monoclinic TaS₄(101̄) surface (C2/c, No. 15), from the bulk band edges
functional: ML-HSE06
ionisation energy: 5.04 eV